{"compound": "Cu(111) on KBr(110) (rock salt structure)", "method": "ML-r2SCAN+rVV10 with HSE06 band edges", "n-type barrier height [eV]": 2.30}